Surrogate-model predictions for real and hypothetical materials (not first-principles results):

We ran ML-r2SCAN on Ir2SrCo [No. 187] and found that its crystallographic density Dx is 11.2 g/cc. When AuPdH2 [No. 166] is calculated with ML-r2SCAN, the crystallographic density Dx is 12.0 g/cc. We ran ML-r2SCAN on Ta2Pd2InSb [No. 122] and found that its crystallographic density Dx is 11.2 g/cc. When La4O5Se [No. 119] is calculated with ML-r2SCAN, the crystallographic density Dx is 6.17 g/cc.